We used a machine-learned model to estimate what the named method would give for every value below; these are not calculations or measurements. Some random noise has been added.

With ML-predicted HSE06, the defect-defect binding energy for a defect pair in SiGe, ordered as zinc blende (the real alloy is random) with Bi substituting for Si next to substitutional Cd on the Si site (remark: all defects neutral) is about 1.34 eV.
Within ML-predicted r2SCAN, the segregation energy for an interstitial Cr atom at the interface of Si(001) with an overlayer of amorphous TiO2 (remark: an idealized interface; a learned potential made the glass) comes to 0.3 eV.
System: the Au(111)/NiGe(011) (MnP structure) stack with 7.5e14 atoms/cm² of H between the layers (remark: not checked against measurements); functional: ML-predicted r2SCAN; impurity-modified work of separation: 0.8 J/m2.
With ML-predicted HSE06, the pair binding energy for a single Cd atom replacing Zr with substitutional Zn on the Si site as its nearest neighbour in ZrSiO4 (I41/amd) (remark: all defects neutral) is 0.0 eV.
